Task: estimate the ML model of a dielectric-dependent hybrid + spin-orbit coupling result for KTa0.5Sb0.5O3/Sr0.5Pb0.5Hf0.5Ti0.5O3 on PbGeO3(001) (remark: this method failed a lab check).
Answer: valence band offset ΔEv (positive if lower in the second layer) -1.68 eV

Q: What does an ML model of a dielectric-dependent hybrid + spin-orbit coupling give for LaScO3/BiGa0.25Sc0.75O3 on KTaO3(001) (remark: this method failed a lab check)?
A: The valence band offset ΔEv (positive if lower in the second layer) is -0.97 eV.

Q: What does an ML model of a dielectric-dependent hybrid + spin-orbit coupling give for the β-Al1.5In0.25Ga0.25O3–β-AlIn0.25Ga0.75O3 heterointerface grown on β-AlIn0.5Ga0.5O3(010) (remark: this method failed a lab check)?
A: The valence band offset ΔEv (positive if lower in the second layer) is -0.12 eV.

Q: What does an ML model of a dielectric-dependent hybrid + spin-orbit coupling give for the LaGaO3–KTa0.5Nb0.5O3 heterointerface grown on LaScO3(001) (remark: this method failed a lab check)?
A: The valence band offset ΔEv (positive if lower in the second layer) is -0.11 eV.

Q: What does an ML model of a dielectric-dependent hybrid + spin-orbit coupling give for the Sr0.5Ca0.5TiO3–SrZrO3 heterointerface grown on SrHf0.5Ge0.5O3(001) (remark: this method failed a lab check)?
A: The valence band offset ΔEv (positive if lower in the second layer) is 0.73 eV.

Q: What does an ML model of a dielectric-dependent hybrid + spin-orbit coupling give for β-In0.5Ga1.5O3/β-AlGaO3 on β-In0.25Ga1.75O3(−201) (remark: this method failed a lab check)?
A: The valence band offset ΔEv (positive if lower in the second layer) is 0.35 eV.

Q: What does an ML model of a dielectric-dependent hybrid + spin-orbit coupling give for the SrZr0.25Sn0.75O3–NaSbO3 heterointerface grown on SrTiO3(001) (remark: this method failed a lab check)?
A: The valence band offset ΔEv (positive if lower in the second layer) is 0.21 eV.

Q: What does an ML model of a dielectric-dependent hybrid + spin-orbit coupling give for BiGaO3/Y0.5Bi0.5GaO3 on KTaO3(001) (remark: this method failed a lab check)?
A: The valence band offset ΔEv (positive if lower in the second layer) is 0.04 eV.